{"formula": "MgEu2Ge2O7", "sg": "#15", "xc": "ML-PBEsol+U", "remark": "without LO-TO splitting", "top zone-centre optical mode [1/cm]": 819}
{"formula": "Y(PoO3)F", "sg": "P21/c", "case": "at 300 K", "xc": "ML-r²SCAN", "lattice contribution to thermal conductivity in the isotopically pure limit [W/mK]": 2.84}
{"formula": "Au6PtCu9Zn5Ac2", "sg": "#187", "xc": "ML-r²SCAN", "bulk modulus K [GPa]": 117}
{"formula": "RhSbSe", "sg": "#31", "case": "Se hopping between interstitial positions, path: the easiest", "xc": "ML-r²SCAN on a learned potential's paths", "migration barrier Em [eV]": 0.75}
{"formula": "β-PbF2(111) with a fcc Rh(111) overlayer", "xc": "ML-r²SCAN+rVV10 with HSE06 band edges", "remark": "this method failed a lab check", "Schottky barrier to the conduction band [eV]": 2.52}
{"formula": "ZnSe2O5(301) surface", "sg": "#60", "xc": "ML-r²SCAN", "ionization potential [eV]": 6.77}
{"formula": "YS on an InGaP2(110) substrate", "xc": "ML-r²SCAN", "interfacial energy γ [J/m²]": 0.23}
{"formula": "a-As–Sb–Te–Se (4 at.% As, 28 at.% Sb, 18 at.% Te and 50 at.% Se)", "xc": "ML-r²SCAN with HSE06's shift", "remark": "a learned potential made the glass; this method failed a lab check", "estimated Tauc bandgap Eg [eV]": 1.04}
{"formula": "InCoPd2", "sg": "#139", "xc": "ML-r²SCAN, quasi-harmonic to first order", "mean linear thermal expansion coefficient at room temperature from r2SCAN [ppm/°C]": 14.1}
{"formula": "amorphous Ge22Si15S6Te57", "xc": "an ML model of a learned potential", "specific mass [g/cm^3]": 4.62}
{"formula": "F-43m InAs(100) on P42/mnm TiO2(100)", "xc": "ML-r²SCAN+rVV10 with HSE06 band edges", "Ev(InAs) - Ev(TiO2) [eV]": 2.95}
{"formula": "a-SiAlTiON (26.3 at.% Si, 8.1 at.% Al, 2.6 at.% Ti, 49.1 at.% O and 13.9 at.% N)", "xc": "ML-r²SCAN", "remark": "a learned potential made the glass", "energy of formation (E_form) [eV/atom]": -2.48}